Machine-learning estimates, not calculations

We ran ML-predicted hybrid DFT (HSE06) on Sc on Hf's site next to Si on Hf's site in HfO2 (space group Pca21) (remark: shallow levels aren't counted) and found that its transition level below conduction band (0/-1) is 4.95 eV.
When the Ba_C–B_C pair in 4H-carborundum is calculated with ML-hybrid DFT (HSE06) (remark: shallow levels aren't counted), the transition level above valence band (+3/+2) is 0.04 eV.
When P on O's site next to interstitial vanadium (V, which isn't a vacancy) in alpha-Al2O3 (space group R-3c) is calculated with ML-hybrid DFT (HSE06) (remark: shallow levels aren't counted), the transition level above valence band (+2/+1) is 3.42 eV.